A fitted model's guesses (not first-principles results):

ML-r²SCAN run on Nb3Ge on AlGaAs2(001) finished: energy per unit interface area = 0.60 J/m2